Q: What does ML-r2SCAN meta-GGA give for orthorhombic BaCa9Ga9Ge2Pt5 (Fddd, No. 70)?
A: The cohesive energy is 3.97 eV/atom.

Q: What does ML-r2SCAN meta-GGA give for HoScGa2Cu4 (P4/mmm)?
A: The cohesive energy is 4.07 eV/atom.

Q: What does ML-r2SCAN meta-GGA give for AgRh2Te4 (Fd-3m)?
A: The cohesive energy is 3.65 eV/atom.

Task: estimate the ML-r2SCAN meta-GGA result for monoclinic C5Cr4Mo2 (C2/m, No. 12).
Answer: cohesive energy 5.78 eV/atom

Q: What does ML-r2SCAN meta-GGA give for CsAcYBiS4 (R-3m)?
A: The cohesive energy is 4.59 eV/atom.

Task: estimate the ML-r2SCAN meta-GGA result for monoclinic CuTe5Zr2 (C2, No. 5).
Answer: cohesive energy 4.09 eV/atom

Q: What does ML-r2SCAN meta-GGA give for tetragonal O9Pa2Sn4 (P4/nmm, No. 129)?
A: The cohesive energy is 5.95 eV/atom.

Q: What does ML-r2SCAN meta-GGA give for CoNi2Pt9 (P4/mmm)?
A: The cohesive energy is 5.55 eV/atom.

Q: What does ML-r2SCAN+rVV10 give for tetragonal CdK2SiTe4 (I-42m, No. 121)?
A: The cohesive energy is 2.97 eV/atom.

Q: What does ML-r2SCAN meta-GGA give for YPt2Rh2 (I4mm)?
A: The cohesive energy is 5.96 eV/atom.

Q: What does ML-r2SCAN meta-GGA give for tetragonal GaIrLa2Pt3Sn3 (P-4m2, No. 115)?
A: The cohesive energy is 5.37 eV/atom.

Q: What does ML-r2SCAN+rVV10 give for VSe5 (C2/m)?
A: The cohesive energy is 3.46 eV/atom.

Task: estimate the ML-r2SCAN meta-GGA result for orthorhombic InTa4Te8 (Pbam, No. 55).
Answer: cohesive energy 4.46 eV/atom

Q: What does ML-r2SCAN+rVV10 give for GdCd7Hg8GeTe7Se8 (R3m)?
A: The cohesive energy is 2.39 eV/atom.

Task: estimate the ML-r2SCAN meta-GGA result for orthorhombic AgNiTe2 (Pmmn, No. 59).
Answer: cohesive energy 3.09 eV/atom

Task: estimate the ML-r2SCAN meta-GGA result for monoclinic Li9MoN5 (P2_1/c, No. 14).
Answer: cohesive energy 3.65 eV/atom

Task: estimate the ML-r2SCAN+rVV10 result for tetragonal ordered Ge0.75Si0.25S2 (P-42m, No. 111).
Answer: cohesive energy 3.89 eV/atom

Q: What does ML-r2SCAN meta-GGA give for HfTeS5 (C2/c)?
A: The cohesive energy is 3.98 eV/atom.

Q: What does ML-r2SCAN meta-GGA give for cubic AlGa8LaSc (P-43m, No. 215)?
A: The cohesive energy is 3.43 eV/atom.

Q: What does ML-r2SCAN meta-GGA give for cubic HfMgNiZn (F-43m, No. 216)?
A: The cohesive energy is 3.75 eV/atom.

Task: estimate the ML-r2SCAN meta-GGA result for monoclinic C3Sc2Tc2 (C2/m, No. 12).
Answer: cohesive energy 6.61 eV/atom

Task: estimate the ML-r2SCAN meta-GGA result for NiBe2Ru4O11 (C2/c).
Answer: cohesive energy 5.30 eV/atom

Task: estimate the ML-r2SCAN meta-GGA result for rhombohedral C3PTi4 (R-3m, No. 166).
Answer: cohesive energy 6.68 eV/atom

Task: estimate the ML-r2SCAN meta-GGA result for orthorhombic Br2CCo3F6Sc24 (Cmme, No. 67).
Answer: cohesive energy 4.78 eV/atom